Compound; Symmetry; Method; Result
Mo1 Sn1 Ti1; I4mm, tetragonal; ML-DFT (r2SCAN); ratio of absorption cross-section to particle volume for a small sphere suspended in water at wavelengths of 400 to 700 nm 8.13 μm²/μm³
Ni2Al4Cu3; I4/mmm; ML-DFT (r2SCAN); energy of the lowest non-ferromagnetic order relative to the ferromagnetic state 0 meV per magnetic atom
Sr5Sn3S; P63/mcm; ML-DFT (r2SCAN); volume per atom 33.4 A^3/atom
Hf2PdB3; R-3m; ML-DFT (r2SCAN); DOS at E_F 0.324 per eV per atom